Estimated by a model fitted to DFT

α-Al2O3, Cu atom at an interstitial site beside substitutional F on the O sublattice / ML-predicted HSE06 / complex binding energy for total charge +3 -0.74 eV
diamond cubic Si in Fd-3m, complex of a Pd_Si substitution and strontium at a silicon site / ML-predicted HSE06 / complex binding energy, Pd_Si(-1) + Sr_Si(-1) → Pd_Si–Sr_Si(-2) 1.36 eV
wurtzite AlN, diffusing Pd interstitials carrying total charge +2 / estimated r2SCAN / long-range migration barrier 1.51 eV
SnO, interstitial N atoms [+1], tetragonal / surrogate r2SCAN / rate-limiting migration barrier 1.25 eV
wurtzite GaN, F on N's site next to interstitial Ga / surrogate HSE06 (remark: shallow levels aren't counted) / +3/+1 level, VBM-referenced 1.95 eV
germanium, P substituting for Ge paired with Zn in place of one Ge atom / ML-HSE06 / binding energy at E_F = the valence band's top 0.9 eV
GaSb in F-43m, -4 state of Ti_Ga–V_Ga pair, zinc-blende / ML-r2SCAN / migration enthalpy 1.94 eV
cubic Sc2O3 in Ia-3, nearest-neighbour configuration of W at a site normally held by Sc and a single Se atom replacing O / ML-estimated HSE06 (remark: shallow levels aren't counted) / transition level above valence band (+1/0) 4.52 eV
C in Fd-3m, complex of Be replacing a C atom and a Be atom occupying a C site / ML-estimated HSE06 / energy lowering upon pairing, Be_C(-2) + Be_C(-1) → Be_C–Be_C(-3) -1.48 eV
4H-SiC, Ti on interstitial sites, q = +1 / ML-r2SCAN / rate-limiting migration barrier 2.92 eV
beta-Si3N4, complex of a Cd_Si substitution and Y in place of one Si atom / ML-estimated HSE06 (remark: shallow levels aren't counted) / -2/-3 ionization level above the VBM 2.55 eV
rutile GeO2 in P42/mnm, W_Ge-Ni_i pair / surrogate HSE06 (remark: shallow levels aren't counted) / +2/+1 ionization level above the VBM 2.57 eV
cubic BN, C_N-Sn_B pair / ML-predicted HSE06 / binding energy (positive if they attract) (C_N(0) + Sn_B(+1) → C_N–Sn_B(+1)) 0.83 eV
wurtzite BeO in P63mc, interstitial Ni next to an extra, interstitial Ni atom / estimated HSE06 / binding energy associated with Ni_i(0) + Ni_i(+1) → Ni_i–Ni_i(+1) 0.57 eV
β-Ga2O3, interstitial chromium beside cadmium on the gallium site / ML-HSE06 (remark: shallow levels aren't counted) / +1/0 thermodynamic level (from VBM) 3.25 eV
monoclinic HfO2 in P21/c, In on Hf's site next to a vacancy of Hf / surrogate HSE06 (remark: shallow levels aren't counted) / +1/0 level, VBM-referenced 0.66 eV
hexagonal La2O3, nearest-neighbour configuration of the C interstitial and substitutional In on the La site / ML-HSE06 / binding energy (positive if they attract) (In_La(-2) + C_i(-2) → In_La–C_i(-4)) 0.23 eV
ZnSe in F-43m, Fe_i [+2], zinc-blende / estimated r2SCAN / rate-limiting migration barrier 0.62 eV
zinc-blende SiGe, Co_Si-Ga_Ge pair, an ordered alloy / ML-estimated HSE06 (remark: shallow levels aren't counted) / 0/-1 level below the conduction band minimum 0.63 eV
rhombohedral LaAlO3, nearest-neighbor pair of an extra, interstitial O atom and a Cl atom at an interstitial site / ML-estimated HSE06 (remark: shallow levels aren't counted) / location of ε(0/-1) above the valence band edge 3.05 eV
ZnS, Si_int(0), zinc-blende / ML-estimated r2SCAN / migration barrier 0.8 eV
In2O3 in Ia-3, interstitial Pd atoms, q = +4, bixbyite / ML-predicted r2SCAN / migration barrier 1.79 eV
fluorite CaF2, complex of the F interstitial and an interstitial Cl atom at nearest-neighbour separation / surrogate HSE06 / binding energy of the +2 complex 0.62 eV
alpha-quartz SiO2 in P3221, substitutional Ga on the Si sublattice next to Zn on the Si site / estimated HSE06 (remark: shallow levels aren't counted) / ε(-2/-3) − E_V 4.5 eV